Wherever a method is named below, the value is a machine-learned estimate of what it would give, not a calculation or measurement. Some random noise has been added.

According to ML-estimated DFT-HSE06, the binding energy (positive if they attract) (between neutral defects) for a pair made of a C interstitial and a S interstitial in hexagonal La2O3 equals 1.96 eV.
Entry for Au on Ge's site next to N on Ge's site in zinc-blende SiGe (F-43m, an ordered alloy): ML-estimated DFT-HSE06 binding energy Eb for neutral defects (energy released on pairing) = about 0.9 eV.
Turning to a ruthenium–calcium defect pair (RuSi–CaSi) in diamond cubic silicon (Fd-3m, #227), the ML-estimated DFT-HSE06 association energy for neutral defects (positive means attraction) amounts to about 1.5 eV.
In the case of the Mn-Si pair (Mn_{i}–Si_{O}) in rutile tin dioxide (P42/mnm, tetragonal), the binding energy (positive if they attract) (between neutral defects) from ML-estimated DFT-HSE06 is about 1.0 eV.
System: a substitutional phosphorus atom at the plane of contact between V3Ge (relaxed from COD 1538974) and Si(100) (remark: an idealized interface); functional: ML-estimated DFT-r2SCAN; bulk-to-interface segregation energy: about -1.2 eV.
For the V_F–N_F center in cubic calcium fluoride, ML-estimated DFT-HSE06 gives the binding energy of the complex (isolated defects minus complex) for neutral defects as about 2.5 eV.
ML-estimated DFT-r2SCAN predicts the minimum segregation energy (interface minus semiconductor interior, at the most favourable site) for arsenic at a site normally held by Si at the interface of TaSi2 on SiGe(110) (remark: an idealized interface) to be -1.32 eV.
The binding energy (positive if they attract) (between neutral defects) that ML-estimated DFT-HSE06 assigns to the Ta–N complex (Ta$_\text{i}$–N$_\text{i}$) in diamond-cubic germanium (Fd$\bar{3}$m, No. 227) is 2.42 eV.
ML-estimated DFT-HSE06 defect binding energy (pair and separate parts all uncharged, positive means bound) for the first-neighbour pair formed by a single zinc adatom and the Si_Se substitutional defect in 1L-MoSe2: 2.26 eV.
For an interface between TiSi (FeB type) and SiGe(100) containing a single molybdenum interstitial (remark: an idealized interface), the best-site segregation energy (interface minus semiconductor interior) expected from ML-estimated DFT-r2SCAN is -2.4 eV.
The ML-estimated DFT-HSE06 binding energy E<sub>b</sub> for neutral pair from neutral constituents (positive = bound) for Ag on Si's site next to interstitial Pd in zinc-blende SiGe (F-43m, an ordered alloy) is 1.4 eV.
ML-estimated DFT-r2SCAN predicts the interface segregation energy for selenium at a site normally held by Ge in the interfacial region of Ta/Ge(100) (remark: an idealized interface) to be -2.7 eV.
With exchange and correlation described by ML-estimated r2SCAN+rVV10, the work of separation for Pb(001)/TaN(110) (rock salt type) with 1.56 ML of chromium between film and substrate (remark: this method has passed no lab check, and failed one on pairs that react) is 2.21 J/m^2.
Question: For an interface between Zr2Ag (relaxed from COD 1509570) and Ge(100) containing antimony substituting for Ge (remark: an idealized interface), what is the interfacial segregation energy (energy at the preferred interface site, taking the semiconductor interior as zero) in ML-estimated DFT-r2SCAN? Answer: -1.0 eV.
Next is Br on As's site next to Co on Ga's site in CuAu-I ordered InGaAs2 (an ordered alloy), where ML-estimated DFT-HSE06 puts the pairing energy (energy released on pairing) for neutral pair from neutral constituents at 0.6 eV.
The entry for the (Li_Zn + Ca_Zn) complex in monoclinic ZnGaInO4 (P2/m, compositionally ordered alloy) records the ML-estimated DFT-HSE06 pair binding energy for neutral defects (positive if bound) as 0.56 eV.
Checked the ML-estimated DFT-r2SCAN interface segregation energy (referenced to the dopant inside the semiconductor, negative if the best interface site attracts it) for indium on the Si sublattice at the boundary between SiGe(100) and a film of amorphous Al0.9Mg0.1O1.45 (remark: an idealized interface; a learned potential made the glass) and got -0.1 eV.
